Machine-learning estimates, not calculations

With estimated r2SCAN+rVV10, we obtain for cubic ZrN(100)/cubic LaSe(100) a W_sep of 0.92 J/m^2.